Values estimated by a neural network

CsAs in P-62m, calculated at 300 K by ML-DFT-r2SCAN → isotopically pure lattice thermal conductivity 0.51 W m⁻¹ K⁻¹
MoGd6O12 in R-3, (Gd_Mo + Mo_Gd) defect complex, charge: 0 by ML-DFT-r2SCAN → E_f (close antisite pair) 1.41 eV
amorphous Y60Ta40 oxide by ML-r²SCAN+rVV10 (remark: a learned potential made the glass) → elastic modulus (E) 110 GPa
film of GdB6 on Ge(110) by ML-DFT-r2SCAN → interface energy per unit area 1.08 J/m^2